Surrogate-model predictions

1. Cu(111) on LiF(001) (rock salt structure): ML-estimated r2SCAN+rVV10 (remark: this method failed a lab check: a work of adhesion's change between two substrates) work of separation 0.36 J/m²
2. tetragonal Cr5B3(112) on monoclinic Ba2Bi2O5(100): ML-estimated r2SCAN+rVV10 (remark: this method failed a lab check: work of separation) work of separation 2.58 J/m²